Machine-learning estimates, not calculations

formula & symmetry & case & theory & remark & result \\
\hline
monoclinic hafnium oxide & - & tungsten-for-hafnium substitution adjacent to a tungsten-for-hafnium substitution & ML-estimated HSE06 & shallow levels aren't counted & (-/2-) defect level above the top of the valence band 5.05 eV \\
alpha-alumina & R-3c, rhombohedral & cadmium-for-aluminum substitution adjacent to a germanium-for-aluminum substitution & surrogate HSE06 & - & E$_b$ (positive means attraction) for neutral defects 5.55 eV \\
β-Ga2O3 & C2/m & Ti on Ga's site next to W on Ga's site & ML-predicted HSE06 & - & E$_b$ (positive means attraction) for (Ti$_{Ga}$-W$_{Ga}$)$^{3+}$ formed from Ti$_{Ga}^{+}$ + W$_{Ga}^{2+}$ -0.68 eV \\
zincite (zinc oxide) & - & barium-for-zinc substitution adjacent to a vacant zinc site & ML-predicted HSE06 & - & E$_b$ (positive means attraction) for (Ba$_{Zn}$-Va$_{Zn}$)$^{-}$ formed from Ba$_{Zn}^{0}$ + Va$_{Zn}^{-}$ 0.99 eV \\
cubic BAs (boron arsenide) & F-43m, cubic & molybdenum diffusing interstitially, zinc-blende, 3+ charge state & surrogate r2SCAN & - & migration barrier 2.64 eV \\
cubic cadmium telluride & - & fluorine-for-tellurium substitution adjacent to a gallium-for-cadmium substitution & ML-estimated HSE06 & - & E$_b$ (positive means attraction) for (F$_{Te}$-Ga$_{Cd}$)$^{2+}$ formed from F$_{Te}^{+}$ + Ga$_{Cd}^{+}$ -0.15 eV \\
diamond cubic Si & Fd-3m & Sn on Si's site next to interstitial vanadium (V, which isn't a vacancy) & ML-HSE06 & - & E$_b$ (positive means attraction) for Fermi energy at the conduction band edge 0.12 eV \\
m-zirconia & - & scandium-for-zirconium substitution adjacent to a potassium interstitial defect & ML-predicted HSE06 & - & E$_b$ (positive means attraction) for (Sc$_{Zr}$-K$_{i}$)$^{+}$ formed from Sc$_{Zr}^{0}$ + K$_{i}^{+}$ 0.34 eV \\
cubic BN (boron nitride) & F-43m, cubic & titanium-for-boron substitution adjacent to a sodium interstitial defect & surrogate HSE06 & - & E$_b$ (positive means attraction) for Fermi energy at mid-gap -0.23 eV \\
ceria (CeO$_2$) & - & gallium-for-oxygen substitution adjacent to a titanium-for-cerium substitution & ML-estimated HSE06 & - & E$_b$ (positive means attraction) for (Ga$_{O}$-Ti$_{Ce}$)$^{5+}$ formed from Ga$_{O}^{5+}$ + Ti$_{Ce}^{0}$ 1.47 eV \\
C & Fd-3m & Ti on C's site next to Y on C's site & surrogate HSE06 & shallow levels aren't counted & (0/-) defect level above the top of the valence band 4.05 eV \\
hexagonal La2O3 & P-3m1 & Cl on O's site next to interstitial N & surrogate HSE06 & shallow levels aren't counted & (3+/2+) defect level above the top of the valence band 1.78 eV \\